Surrogate-model predictions

rock-salt NdSb(100) on tetragonal CuAlS₂(110) by ML-r2SCAN+rVV10 (remark: this method failed a lab check: work of separation) -> interface separation energy 0.69 J/m2
orthorhombic Si₂CN₄(100) on rhombohedral LiCoO₂(0001) by ML-r2SCAN+rVV10 -> interface separation energy 0.5 J/m2
P6222 TaGe2(0001) on R-3m Bi3Se4(0001) by ML-r2SCAN+rVV10 -> interface separation energy 1.34 J/m2
α-MoGe₂(001) on tetragonal NbTe₄(110) by ML-r2SCAN+rVV10 -> interface separation energy 1.47 J/m2
tetragonal LaOF(101) on orthorhombic Ag₂BaSnS₄(100) by ML-r2SCAN+rVV10 -> interface separation energy 0.59 J/m2
Ce(001) on Na2O(110) (antifluorite structure) by ML-r2SCAN+rVV10 (remark: this method failed a lab check: a work of adhesion's change between two substrates) -> work of interfacial separation per unit area 1.55 J/m2
orthorhombic LaRh(010) on wurtz-stannite Cu₂CdSiS₄(010) by ML-r2SCAN+rVV10 (remark: this method failed a lab check: work of separation) -> interface separation energy 1.32 J/m2
orthorhombic Ru₅Si₃(110) on cubic CdTe(110) by ML-r2SCAN+rVV10 (remark: this method failed a lab check: work of separation) -> interface separation energy 1.73 J/m2
orthorhombic RuB₂(100) on orthorhombic InI(001) by ML-r2SCAN+rVV10 (remark: this method failed a lab check: work of separation) -> interface separation energy 0.96 J/m2
tetragonal NbP(101) on trigonal Ta₂C(101̄0) by ML-r2SCAN+rVV10 -> interface separation energy 4.97 J/m2
cubic CoSi₂(110) on tetragonal MoO₂(100) by ML-r2SCAN+rVV10 -> interface separation energy 1.94 J/m2
perovskite PrScO₃(100) on perovskite CaSnO₃(001) by ML-r2SCAN+rVV10 -> interface separation energy 2.95 J/m2